Formula	Functional	Remark	Elastic modulus [GPa]
SiBC glass (atomic ratio Si:B:C = 25:4:71, ρ = 2.548 g/cm³)	ML-r2SCAN+rVV10	a learned potential made the glass	243